Surrogate-model predictions

At the ML-HSE06 level, Se on O's site next to W on Hf's site in monoclinic HfO2 (remark: shallow levels aren't counted) shows a thermodynamic charge transition level (0/-1) from the valence band of 4.56 eV.
At the ML-HSE06 level, Sc replacing a Ga atom next to interstitial N in wurtzite GaN [P63mc] (remark: shallow levels aren't counted) shows a (+1/0) level measured from the valence band maximum of 1.69 eV.
According to surrogate HSE06, the nearest-neighbour configuration of an extra Mn atom between lattice sites and Sb substituting for Si in Si-I (remark: shallow levels aren't counted) has an energy of the +1/0 transition above the valence band top of 1.01 eV.
According to ML-HSE06, the first-neighbour pair formed by a single Mg atom replacing Si and Si occupying one C site in 4H-SiC has an energy released by the reaction Mg_Si(-2) + Si_C(0) → Mg_Si–Si_C(-2) of -0.3 eV.
At the estimated HSE06 level, Mg on Al's site next to S on O's site in α-Al2O3 (remark: shallow levels aren't counted) shows a +5/+3 charge-state transition energy above the VBM of 0.44 eV.
According to ML-predicted HSE06, the Be_Al-W_Al pair in wurtzite AlN [P63mc] has a binding energy of the neutral pair of 3.56 eV.